ML-r2SCAN with HSE06 band edges predicts that a NbCrN contact to Si(110) (remark: this method failed a lab check) has an electron injection barrier of 0.44 eV.
ML-r2SCAN with HSE06 band edges gives YB12 on SiGe(001) (remark: this method failed a lab check) an electron injection barrier of 0.59 eV.
ML-r2SCAN with HSE06 band edges gives an ErAu$_{2}$ contact to CdS(10-10) (remark: this method failed a lab check; 4f levels left out) an electron injection barrier of -0.12 eV.
ML-r2SCAN with HSE06 band edges predicts that a BeCu contact to AlGaN$_{2}$(0001) (remark: this method failed a lab check) has an electron injection barrier of 1.21 eV.
ML-r2SCAN with HSE06 band edges predicts that a Ni$_{3}$B contact to GaN(0001) (remark: this method failed a lab check) has an electron injection barrier of 1.27 eV.
ML-r2SCAN with HSE06 band edges predicts that a LaZn$_{5}$ contact to 3C-SiC(100) (remark: this method failed a lab check) has an electron injection barrier of 0.46 eV.
ML-r2SCAN with HSE06 band edges predicts that IrSn on c-BN(001) (remark: this method failed a lab check) has an electron injection barrier of 3.61 eV.
ML-r2SCAN with HSE06 band edges predicts that a Pt$_{3}$Zn contact to Ge(110) (remark: this method failed a lab check) has an electron injection barrier of 0.64 eV.
ML-r2SCAN with HSE06 band edges predicts that Nb3Au2 on Ge(110) (remark: this method failed a lab check) has an electron injection barrier of 0.57 eV.
ML-r2SCAN with HSE06 band edges predicts that CaPb3 on GaP(001) (remark: this method failed a lab check) has an electron injection barrier of 1.02 eV.
ML-r2SCAN with HSE06 band edges predicts that a Ti$_{3}$Ir contact to AlGaSb$_{2}$(001) (remark: this method failed a lab check) has an electron injection barrier of 0.50 eV.
ML-r2SCAN with HSE06 band edges predicts that a La$_{4}$Rh$_{3}$ contact to Ge(100) (remark: this method failed a lab check) has an electron injection barrier of 0.26 eV.